# Approximate values from a learned model for known or invented materials

Within ML-r2SCAN, amorphous Se₇₁Si₂₅Te₄ (remark: a learned potential made the glass) is found to have a static relative permittivity of 6.45. Within ML-r²SCAN+rVV10 with HSE06 band edges, cubic PbS(110) deposited on antifluorite Na₂Te(110) is found to have a valence band step from the substrate to the film of 0.95 eV. Ba7MgNiO9 in Fm-3m was studied in ML-PBEsol+U, where its high-frequency relative permittivity equals 4.63. Fm-3m Pt(111) on Pm-3m KMgF3(100) was studied in ML-r²SCAN+rVV10 (remark: this method failed a lab check), where its separation work equals 0.61 J m⁻². Within ML-r²SCAN+rVV10, P4/mmm FePd(001) on Fd-3m LaNi2(111) (remark: this method failed a lab check) is found to have a separation work of 3.35 J m⁻². Within ML-r²SCAN+rVV10, Sr2I3Br in C2/m is found to have an electron band mass of 0.67 m_e. Within ML-r2SCAN, amorphous B₂O₃–CaO–Al₂O₃ (48.4 mol% B₂O₃, 36.1 mol% CaO, 15.6 mol% Al₂O₃) (remark: a learned potential made the glass) is found to have a static relative permittivity of 6.68. amorphous Zn45Ba34Y17Ag4 oxide was studied in ML-r²SCAN+rVV10 (remark: a learned potential made the glass), where its elastic modulus (E) equals 59 GPa. Rb₃UGaSn₃ in P2₁2₁2₁ was studied in ML-HSEsol, where its predicted band-gap energy equals 0.72 eV. quadruple perovskite LaCu₃Mn₄O₁₂ was studied in ML-r²SCAN+U, where its predicted band-gap energy equals 0.00 eV. Within an ML model of the study of adsorption in HSE06 (starting from r²SCAN's structures), Bi₂Ca₃Te₆(10-11) surface in R-3m is found to have an O adsorption energy (HSE06) of 0.97 eV. Within ML-r2SCAN, HfO₂ with a largely disordered BaTi overlayer, interfacial oxygen 4.5 nm⁻² (remark: a learned potential made the glass; this method failed a lab check) is found to have a metal gate effective work function of 3.26 eV.